Estimates from a network trained on simulations for materials that may not exist (not simulated directly):

Crystal  Symmetry  Case  Method  Remark  (0/−1) level relative to the valence band maximum [eV]
CsSr(N3)3  C2/c  Ni atom occupying a Cs lattice site  ML-r2SCAN with HSE06 band edges  further charges may be stable  3.61
Al7BN8  Cm  N-on-B antisite  ML-HSE06  further charges may be stable  2.23
H4C7BrClO  P21  N atom occupying an O lattice site  ML-HSE06  further charges may be stable  2.12
RhSbS  Pbca  N atom occupying a S lattice site  ML-r2SCAN+rVV10 with HSE06 band edges  further charges may be stable  0.47
ZnC2O4  P21/c  P atom occupying an O lattice site  ML-HSE06  further charges may be stable  2.78
Sr2YMnO5  Pnma  H at an interstitial site  ML-DD-RSH-CAM  further charges may be stable  3.63
CdAl2Te4  I-4  Co atom occupying an Al lattice site  ML-r2SCAN+rVV10 with HSE06 band edges  further charges may be stable  0.71
Ca2ZnO3  Cmc21  N atom occupying an O lattice site  ML-r2SCAN with HSE06 band edges  further charges may be stable  2.24
SiS2  I-42d  Al atom occupying a Si lattice site  ML-r2SCAN with HSE06 band edges  further charges may be stable  0.92
Fe2Si2O7  C2/c  Si on Fe's site  ML-HSE06  further charges may be stable  4.01
Li3GaP2  Ibam  Li self-interstitial  ML-HSE06  further charges may be stable  1.68
ZnSnO3  R3c  Ni atom occupying a Zn lattice site  ML-DD-RSH-CAM  further charges may be stable  4.75